Predictions of a model fitted to DFT for materials that may not exist (not calculations):

We ran ML-r2SCAN+rVV10 on Tl₂CdBr₄ (thallium cadmium bromide) (space group P2₁/m, #11) and found that its estimated band gap is 3.2 eV.

When DyMgAlS₄ (dysprosium magnesium aluminum sulfide) (space group Imma, #74) (T/K = 300) is calculated with ML-r²SCAN, the lattice thermal conductivity without isotope scattering is 6 W m-1 K-1.

We ran an ML model of the study of adsorption in HSE06 (starting from r2SCAN+rVV10's structures) on a (110)-oriented Cd2 In8 S1 Sb8 Te1 surface (space group P4mm, #99) and found that its HSE06 ΔE_ads(H) is 0.3 eV.

We ran ML-r²SCAN on the (111) surface of Lu6Al2CH (space group Fm-3m) and found that its vacuum work function is 3.8 eV.